Q: What does an ML model of a dielectric-dependent hybrid + SOC give for the interface of BaHf0.75Sn0.25O3 with K0.5Ag0.5NbO3 grown on LaInO3(001) (remark: this method failed a lab check)?
A: The VBO (BaHf0.75Sn0.25O3 relative to K0.5Ag0.5NbO3) is -0.79 eV.